Surrogate-model predictions

We ran ML-r²SCAN+rVV10 on LiZn(100) deposited on Co₂B(110) and found that its work of separation is 3.19 J/m². When PrMg₂(100) deposited on MoSi₂(001) is calculated with ML-r²SCAN+rVV10, the work of separation is 3.15 J/m². We ran ML-r²SCAN+rVV10 on CaPtF₆(123̄2) deposited on BP(110) and found that its work of separation is 0.72 J/m². When ScAlN₂(110) [wurtzite (10-10)] deposited on BaGeF₆(011̄2) is calculated with ML-r²SCAN+rVV10, the work of separation is 1.08 J/m². When α-W(110) deposited on Ca₄As₂O(103) is calculated with ML-r²SCAN+rVV10 (remark: this method failed a lab check: work of separation), the work of separation is 2.37 J/m². When Ti(101̄0) deposited on IrO₂(101) is calculated with ML-r²SCAN+rVV10, the work of separation is 7.1 J/m². We ran ML-r²SCAN+rVV10 on LiOH(001) deposited on Ag₂BaSnS₄(001) and found that its work of separation is 0.21 J/m². We ran ML-r²SCAN+rVV10 on TiAl(110) deposited on MnGa(001) and found that its work of separation is 4.15 J/m². We ran ML-r²SCAN+rVV10 on VIr₃(111) deposited on InBO₃(101̄1) (remark: this method failed a lab check: work of separation) and found that its work of separation is 1.5 J/m². When TbHg(100) deposited on Ag(100) is calculated with ML-r²SCAN+rVV10, the work of separation is 2.31 J/m². We ran ML-r²SCAN+rVV10 on Pt(001)/IrO₂(101) (remark: this method has passed no lab check, and failed one on pairs that react) and found that its work of separation is 2.58 J/m². When Be(0001)/Cu₂O(111) is calculated with ML-r²SCAN+rVV10 (remark: this method failed a lab check: a work of adhesion's change between two substrates), the work of separation is 2.95 J/m². We ran ML-r²SCAN+rVV10 on Pt₂Si(100) deposited on Ti₂InN(0001) and found that its work of separation is 4.65 J/m². When MoC(101̄0) deposited on LaCuOSe(100) is calculated with ML-r²SCAN+rVV10 (remark: this method failed a lab check: work of separation), the work of separation is 1.34 J/m². When Sm₂O₂Se(011̄1) deposited on SrCaSi(001) is calculated with ML-r²SCAN+rVV10, the work of separation is 1 J/m². When Pm-3n Mo3Ge(100) on I4/m Ti5Se4(110) is calculated with ML-r²SCAN+rVV10, the work of separation is 1.98 J/m².